Estimates, from a fitted model

ML-estimated formation enthalpy [eV per atom]:
Zn<sub>4</sub>S = -0.27
ZrN<sub>0.392</sub>S<sub>0.168</sub> = -1.49
TiRb<sub>2</sub>N<sub>6</sub> = -0.38
Hf<sub>2</sub>Te = -0.66
monoclinic Yb<sub>2</sub>Ge<sub>2</sub>O<sub>2</sub> (C2/m) = -2.14
Co<sub>0.02</sub>Fe<sub>1.98</sub>H<sub>15.5</sub>O<sub>19.75</sub>S<sub>3</sub> = -1.26
NaSmO2 = -3.03
ReCsS<sub>4</sub> = -0.72
AuCsCl<sub>4</sub> = -1.09
Zn<sub>3</sub>La<sub>2</sub>Ba<sub>3</sub>Br<sub>18</sub> = -2.00
TaBr4 = -1.04
Dy2Ti3Ag2Ge5 = -0.64
In<sub>3</sub>Fe = -0.02
Sc<sub>2</sub>PbO<sub>4</sub> = -3.09
cubic InNi<sub>2</sub>Nb (Fm-3m) = -0.24
CoTe = -0.20
orthorhombic BiNi<sub>3</sub>Cu<sub>3</sub> (P2<sub>1</sub>2<sub>1</sub>2<sub>1</sub>) = -0.01
CsO3 = -0.68
Bi<sub>2</sub>Se<sub>2.66</sub>Te<sub>0.34</sub> = -0.28
orthorhombic Cr<sub>3</sub>O<sub>2</sub> (Pnma) = -1.44
Cr<sub>1.41</sub>Ga<sub>0.59</sub>O<sub>3</sub> = -2.36
CuPb2I7 = -0.47
monoclinic B<sub>2</sub>Se<sub>3</sub> (P2<sub>1</sub>/c) = -0.23
FeTl<sub>3</sub>AsNO<sub>8</sub> = -1.06